Approximate values: calculated results with some random noise added.

Within approximate r2SCAN, the energy for Ge-site substitution in the Si$_{0.25}$Ge$_{0.75}$ interior with respect to the main interfacial site for substitutional Pb on Ge or Si sites at the Ge/Si$_{0.25}$Ge$_{0.75}$(001) interface (1.59×10¹⁴ cm⁻²) (remark: the alloy is an ordered stand-in) comes to about 0.1 eV.
The entry for In_Ge or In_Si at the Ge/Si(110) interface (1.59×10¹⁴ cm⁻²) records the approximate r2SCAN energy for Si-site substitution in the second atomic layer of Si with respect to the main interfacial site as 0.32 eV.
System: the P-on-Sb substitutional defect at the interface of InAs on (001)-oriented GaSb (1.33×10¹⁴ cm⁻²); functional: approximate r2SCAN; energy relative to the main interface site (Sb site, third atomic layer of GaSb): 0.11 eV.
The approximate r2SCAN value of the energy at the substitutional site in the sixth Si atomic layer relative to the main interface site for Pb in place of Ge or Si at the interface of Ge on Si(111) (1.95×10¹⁴ per cm²) is about 0.12 eV.
Approximate r2SCAN energy for Ge-site substitution in the second atomic layer of Ge with respect to the main interfacial site for Cl in an interfacial interstitial site of the Ge-on-Si(110) heterostructure (1.59×10¹⁴ cm⁻²) (remark: another sort of site lies lower): about 0.00 eV.
As for the Bi-on-As substitutional defect at the interface of In$_{0.25}$Ga$_{0.75}$As on (001)-oriented GaAs (1.56×10¹⁴ cm⁻²), the energy difference ΔE (As site in the 2nd GaAs atomic plane minus main interfacial site) with approximate r2SCAN comes out at about 0.0 eV.
Evaluating the energy relative to the main interface site (As site, third atomic layer of GaAs) for Sb replacing As or P at the interface of In$_{0.5}$Ga$_{0.5}$P grown on GaAs(001) (1.56×10¹⁴ cm⁻²) with approximate r2SCAN gives -0.03 eV.
Within approximate r2SCAN, the energy for Al-site substitution in the Al$_{0.25}$Ga$_{0.75}$N interior with respect to the main interfacial site for Sc replacing Al or Ga at the interface of Al$_{0.25}$Ga$_{0.75}$N grown on GaN(0001) (2.85×10¹⁴ cm⁻²) comes to about 0.2 eV.
Method: approximate r2SCAN; property: relative energy of the interface interstitial (main interface site as zero); structure: interstitial oxygen at the interface of Si$_{0.5}$Ge$_{0.5}$ grown on (001)-oriented silicon (1.69×10¹⁴ cm⁻²) (remark: the alloy is an ordered stand-in); value: about -0.03 eV.
Within the approximate r2SCAN approximation, the E(Sb site, 1st atomic layer of GaSb) − E(main interface site) for the Bi-on-Sb substitutional defect at the interface of InAs on (001)-oriented GaSb (1.33×10¹⁴ cm⁻²) takes the value about 0.1 eV.
In the case of Mg replacing Ga or In at the interface of In$_{0.5}$Ga$_{0.5}$P grown on GaAs(001) (1.56×10¹⁴ cm⁻²), the E(In site, 1st atomic layer of In$_{0.5}$Ga$_{0.5}$P) − E(main interface site) from approximate r2SCAN is 0.2 eV.
Result for substitutional B on the Al, Ga or In site at the In$_{0.5}$Al$_{0.5}$P/In$_{0.5}$Ga$_{0.5}$P(001) heterointerface (1.55×10¹⁴ cm⁻²), approximate r2SCAN level, E(Al site, 1st atomic layer of In$_{0.5}$Al$_{0.5}$P) − E(main interface site): about 0.07 eV.
Our approximate r2SCAN estimate of the energy difference ΔE (Si site in the 2nd Si$_{0.75}$Ge$_{0.25}$ atomic plane minus main interfacial site) for the Si$_{0.75}$Ge$_{0.25}$/Si(001) heterojunction with Te on an interfacial Ge or Si site (1.69×10¹⁴ cm⁻²) (remark: the alloy is an ordered stand-in) is 0.0 eV.
